BaSb4O11 (space group P6322), temperature: 300 by ML-DFT (r2SCAN) -> mean lattice thermal conductivity with one isotope of each element at 300 K by the Boltzmann equation in r2SCAN 7.8 W/(m K)
Rb2GeS3 (space group C2/m), temperature: 300 by ML-DFT (r2SCAN) -> mean lattice thermal conductivity with one isotope of each element at 300 K by the Boltzmann equation in r2SCAN 0.57 W/(m K)
Sr(N3)2 (space group #70) by ML-DFT (r2SCAN) -> mean lattice thermal conductivity with one isotope of each element at 300 K by the Boltzmann equation in r2SCAN 1.63 W/(m K)
ErScN2 (space group #166), absolute temperature 300 K by ML-DFT (r2SCAN) -> isotopically pure lattice thermal conductivity 16.5 W/(m K)
Sr2Si5N8 (space group #9), absolute temperature 300 K by ML-DFT (r2SCAN) -> isotopically pure lattice thermal conductivity 9.4 W/(m K)
Ba2Zn2O2TeS (space group #156), absolute temperature 300 K by ML-DFT (r2SCAN) -> isotopically pure lattice thermal conductivity 3.14 W/(m K)
Ge3B7As3N7 (space group #148), absolute temperature 300 K by ML-DFT (r2SCAN) -> isotopically pure lattice thermal conductivity 45 W/(m K)
InGaTe3 (space group P63/mmc), temperature: 300 by ML-DFT (r2SCAN) -> mean lattice thermal conductivity with one isotope of each element at 300 K by the Boltzmann equation in r2SCAN 1.42 W/(m K)
Al2CrO6 (space group #63), temperature: 300 by ML-DFT (r2SCAN) -> mean lattice thermal conductivity with one isotope of each element at 300 K by the Boltzmann equation in r2SCAN 13.7 W/(m K)
Mg28Al8Sb14Se7N8 (space group Cmcm), at 300 K by ML-r²SCAN+rVV10 -> isotopically pure lattice thermal conductivity 1.82 W/(m K)
KAsP2S6 (space group #4) by ML-r²SCAN+rVV10 -> mean lattice thermal conductivity with one isotope of each element at 300 K by the Boltzmann equation in r2SCAN 0.58 W/(m K)
K2Sc3CrSnS9 (space group #10) by ML-DFT (r2SCAN) -> mean lattice thermal conductivity with one isotope of each element at 300 K by the Boltzmann equation in r2SCAN 2.84 W/(m K)
ZnSiN2 (space group P-1), temperature: 300 by ML-DFT (r2SCAN) -> mean lattice thermal conductivity with one isotope of each element at 300 K by the Boltzmann equation in r2SCAN 29.3 W/(m K)
BiSbSe3 (space group Pnma), temperature: 300 by ML-r²SCAN+rVV10 -> mean lattice thermal conductivity with one isotope of each element at 300 K by the Boltzmann equation in r2SCAN 1.00 W/(m K)
KBaBAs2O8 (space group P-1), at 300 K by ML-DFT (r2SCAN) -> isotopically pure lattice thermal conductivity 1.06 W/(m K)
Zr2FeNiSb2 (space group #160), absolute temperature 300 K by ML-DFT (r2SCAN) -> isotopically pure lattice thermal conductivity 17.2 W/(m K)
RbCoTe2 (space group #166) by ML-DFT (r2SCAN) -> mean lattice thermal conductivity with one isotope of each element at 300 K by the Boltzmann equation in r2SCAN 3.7 W/(m K)
LaYSb2O8 (space group #82) by ML-r²SCAN+rVV10 -> mean lattice thermal conductivity with one isotope of each element at 300 K by the Boltzmann equation in r2SCAN 3.6 W/(m K)
LaPSe3S (space group P-1), at 300 K by ML-r²SCAN+rVV10 -> isotopically pure lattice thermal conductivity 1.13 W/(m K)
K3AsC2O7 (space group #194), absolute temperature 300 K by ML-DFT (r2SCAN) -> isotopically pure lattice thermal conductivity 0.85 W/(m K)
Ti2InFe2Ag2O9 (space group #1), absolute temperature 300 K by ML-r²SCAN+U -> isotopically pure lattice thermal conductivity 2.95 W/(m K)
Y3Cu2AuTe6 (space group P31m), temperature: 300 by ML-DFT (r2SCAN) -> mean lattice thermal conductivity with one isotope of each element at 300 K by the Boltzmann equation in r2SCAN 0.98 W/(m K)
YMnAlS4 (space group #74) by ML-DFT (r2SCAN) -> mean lattice thermal conductivity with one isotope of each element at 300 K by the Boltzmann equation in r2SCAN 3.8 W/(m K)
Ag2MgSnTe4 (space group I-42m), at 300 K by ML-r²SCAN+rVV10 -> isotopically pure lattice thermal conductivity 1.04 W/(m K)